Surrogate-model predictions

ML-predicted r²SCAN+rVV10 predicts that α-Ti2Se(010) on a rhombohedral PtTe(0001) substrate has a work of separation of 1.65 J/m².